Predictions of a model fitted to DFT for possibly hypothetical materials (not calculations):

When Sr2Ti4O9F2 in C2/m is calculated with ML-HSE, the electronic zero-frequency reflectivity R(0) is 0.116.

We ran ML-HSE on As1 Ba1 O5 Sc1 in C2/c, monoclinic and found that its electronic zero-frequency reflectivity R(0) is 0.086.

When Mn2FeTlO6 in P1 is calculated with ML-r2SCAN+U and HSE06, the electronic zero-frequency reflectivity R(0) is 0.191.

We ran ML-r2SCAN+U and HSE06 on Mn1 O6 Sb1 Ta1 in Pbcn, orthorhombic and found that its electronic zero-frequency reflectivity R(0) is 0.114.